| Crystal | Space group | Case | Theory | Remark | Result |
|---|---|---|---|---|---|
| Mg3AlCo4Ir5Pt | No. 8 | - | ML-r²SCAN | - | plasma frequency ωp 3.70 eV |
| InxAl1−xP (x = 0.1875)–GaAs0.3125P0.5Sb0.1875 heterointerface, strained to Al0.5625Ga0.4375As (001) | - | - | ML-HSE06+SOC | this method failed a lab check | barrier height for holes going from the first layer to the second layer -0.90 eV |
| C16H12CoP2Ag4 | Cc | - | ML-r2SCAN+rVV10 | - | K0 25.6 GPa |
| largely disordered Pt3Ta on amorphous Al2O3 with 7 O/nm² between them | - | - | ML-r²SCAN | a learned potential made the glass | unrelaxed work of separation 2.77 J/m² |
| In4As3Ir5Se9 | Pm | - | ML-r2SCAN+rVV10 | - | formation energy -0.50 eV/atom |
| ScAlAgAuO4 | P-1 | - | ML-HSE | - | estimated energy gap 2.18 eV |
| Li2ZrF6(10-10)/trigonal La2O3(0001) junction, coincidence cell 2 | - | - | ML-r2SCAN+rVV10 with HSE06 band edges | - | barrier height for holes going from the film to the substrate -4.26 eV |
| C15H17BrO | No. 4 | - | ML-r2SCAN+rVV10 | - | formation energy -0.09 eV/atom |
| BaSnO3(110)/Li2O(111) junction | - | - | ML-r2SCAN+rVV10 with HSE06 band edges | - | barrier height for holes going from the film to the substrate -1.75 eV |
| Li3Ta8Ir8Al3Sn5 | Pmm2 | (100) surface | ML-r²SCAN | - | surface energy γ 2.37 J/m² |
| amorphous Ta46Y37Hf17 oxide | - | - | ML-r2SCAN+rVV10 | a learned potential made the glass | ΔE_form -3.47 eV/atom |
| ordered Mg0.5Zn0.5Se0.5S0.5 | No. 156 | substitutional Pm on the Mg site, defect formation energy minimized over growth conditions | ML-r2SCAN with HSE06 band edges | further charges may be stable | E_form (EF at midgap) 0.51 eV |
| Al2Se2S | R3m | - | ML-r2SCAN+rVV10 | - | K0 41.1 GPa |
| 69.1Nb2O5·12.7Al2O3·18.2HfO2 glass | - | - | ML-r2SCAN+rVV10 | a learned potential made the glass | E 77 GPa |
| Dy3PtIn3Ge2 | No. 189 | - | ML-r²SCAN | - | K0 88 GPa |
| BaSr2(PO4)2 | No. 14 | substitutional K on the Ba site | ML-r2SCAN with HSE06 band edges | further charges may be stable | (0/-) charge transition level above the VBM 1.59 eV |
| CsSnSb | No. 186 | - | ML-r2SCAN+rVV10 | - | K0 24.5 GPa |
| K2ZrF6 (potassium fluorozirconate) | No. 225 | (111) face, from the bulk band edges | ML-HSE | - | ionization potential (IP) 9.76 eV |
| Si0.90625Ge0.09375/Si0.75Ge0.25 on Ge(110) | - | - | ML-HSE06+SOC | this method failed a lab check | barrier height for holes going from the first layer to the second layer -0.07 eV |
| Sr2SeF2 | No. 139 | 300 K | ML-r2SCAN+rVV10 | - | lattice contribution to thermal conductivity in the isotopically pure limit 5.3 W/m·K |
| Be(0001) on LiGaO2(100) | - | - | ML-r2SCAN+rVV10 | this method failed a lab check | work of separation 1.86 J/m² |
| VTe2/GaSe monolayer junction | - | - | ML-r2SCAN+rVV10 | - | unrelaxed work of separation W_sep 0.25 J/m² |
| La5Pt2In4 | No. 55 | - | ML-r²SCAN | - | estimated energy gap 0.00 eV |
| In0.5Al0.5As0.5Sb0.5–In0.875Al0.125As0.75Sb0.25 heterointerface, strained to In0.375Al0.625As (110) | - | - | ML-HSE06+SOC | this method failed a lab check | barrier height for electrons going from the first layer to the second layer -0.46 eV |